Machine-learning estimates for real and hypothetical materials (not calculations)

We ran ML-r²SCAN+rVV10 on Ba₃TeS₃O₁₂ in Pmna, #53 and found that its predicted minimum direct band gap is 4.30 eV. We ran ML-r²SCANh on tantalum manganese oxide (Ta₂Mn₄O₉) in Cm, #8 and found that its predicted minimum direct band gap is 3.39 eV. When C₁₂H₁₀Br₂FeTa₂O₆ in P1, #1 is calculated with ML-r²SCAN+rVV10, the predicted minimum direct band gap is 2.66 eV. We ran ML-r2SCAN on indium hafnium oxide (In₂HfO₅) in P2₁/c, #14 and found that its predicted minimum direct band gap is 2.40 eV. When FeBiSOF₂ in C2/c, #15 is calculated with ML-r²SCAN+U, the predicted minimum direct band gap is 1.42 eV. We ran ML-r²SCAN+U+rVV10 on C₈H₁₆Al₃Br₆O₁₆ in P1̄, #2 and found that its predicted minimum direct band gap is 2.34 eV. When zinc gallium titanium phosphide (ZnGa₂TiP₄) in Pc, #7 is calculated with ML-r2SCAN, the predicted minimum direct band gap is 1.14 eV. When ZrMoSe5 in P-1 is calculated with ML-r²SCAN+rVV10, the predicted minimum direct band gap is 0.61 eV.